According to ML-r²SCAN, Mn₃Fe₃Co₈Si₂ (space group P4/nmm) has a Drude plasma energy ħΩ_p of 4.17 eV.
At the ML-r²SCAN level, the (331) facet of Co₂TiAl (space group Fm-3m) shows an E_vac − EF of 4.04 eV.
According to ML-r2SCAN and r2SCAN+rVV10, Si₃As₂P (space group C2/m) has an ε_inf of 9.5.
According to ML-DD-RSH-CAM with spin-orbit coupling, Al₂VS₄ (space group C2/m) has an estimated electronic band gap of 2.50 eV.
At the ML model of the study of adsorption in HSE06 (starting from r2SCAN's structures) level, the (331) surface of Er4PdHg (space group F-43m) shows a DFT-HSE06 adsorption energy of atomic hydrogen of -1.20 eV.
At the ML-r2SCAN+rVV10 level, B2H8N6O2 (space group P-1) shows a heat of formation of -0.69 eV/atom.
According to an ML model of a dielectric-dependent hybrid + SOC, β-Ga2O3/β-AlGaO3 on β-Al1.5In0.5O3(001) (remark: this method failed a lab check) has a conduction band offset (β-AlGaO₃ relative to β-Ga₂O₃) of 0.91 eV.
According to ML-r2SCAN+rVV10, a-(Al₂O₃)₀.₅₂₇(HfO₂)₀.₄₇₃ (remark: a learned potential made the glass) has an elastic modulus of 157 GPa.
At the ML-r²SCAN level, AlCr₂Ge₂Mo₄ (space group P-3m1) shows a Drude plasma energy ħΩ_p of 2.97 eV.
At the ML-r²SCAN level, the (010) surface of GaTaO4 (space group Pna21) shows a specific surface energy of 1.20 J m⁻².
According to ML-r2SCAN+U, Ni₄Sb₂O₉ (space group Pnna) has an estimated electronic band gap of 2.03 eV.
At the ML-r2SCAN+rVV10 level, Y₂Th₄GeSe₁₂ (space group P-1) shows a heat of formation of -1.84 eV/atom.
At the ML-HSE06 level, Cs on Mg's site in Cs2Mg3S4 (space group Ibam) (remark: further charges may be stable) shows an acceptor ionization energy (0/−1) of 1.16 eV.
At the ML-r2SCAN+rVV10 level, Zn₃Hg₆As₃S₈I₅ (space group P-1) (temperature: 300 K) shows an isotopically pure lattice thermal conductivity of 0.39 W/m·K.
According to ML-r²SCAN, In₈Pd₂Au (space group C2/m) has a shear modulus of 20.5 GPa.
According to ML-HSE06 + SOC, Si0.03125Ge0.96875/Si0.8125Ge0.1875 on Si(001) (remark: this method failed a lab check) has a conduction band offset (Si₀.₈₁₂₅Ge₀.₁₈₇₅ relative to Si₀.₀₃₁₂₅Ge₀.₉₆₈₇₅) of -0.32 eV.
According to ML-r²SCAN, a dilute Te solute in bcc chromium has a solution enthalpy referenced to the pure solute element of 2.24 eV.
At the ML-r2SCAN with HSE06 band edges level, S vacancy in Pt31GeS32 (space group Cm) (in the growth that favours it most) (remark: further charges may be stable) shows a defect formation energy E^f for a mid-gap Fermi level of 2.20 eV.
According to an ML model of a dielectric-dependent hybrid + SOC, β-In0.25Ga1.75O3/β-Al0.25In0.25Ga1.5O3 on β-AlIn0.25Ga0.75O3(010) (remark: this method failed a lab check) has a valence band offset (β-In₀.₂₅Ga₁.₇₅O₃ relative to β-Al₀.₂₅In₀.₂₅Ga₁.₅O₃) of -0.04 eV.
At the ML-HSE06 on a learned potential's paths level, O vacancy migration in CrMgO₄ (space group P-1) (ion charge: -2, path: the easiest) shows an E_mig of 0.76 eV.
According to ML-r2SCAN+rVV10, a Sc (0001) contact to monolayer Sb₂Te₃ has an unrelaxed work of separation W_sep of 4.09 J m⁻².
According to ML-r²SCAN, the (110) facet of Sc₄CuAg₂ (space group I4/mmm) has an E_vac − EF of 3.53 eV.
At the ML-r2SCAN+rVV10 level, LiTcH₂Bi₈ (space group P-1) shows a heat of formation of 0.01 eV/atom.
At the ML-r²SCAN level, Nb and Pd on each other's sites in PdNbS2 (space group P63/mmc) (charge: 0) shows an energy cost of swapping two nearby atoms of 4.00 eV.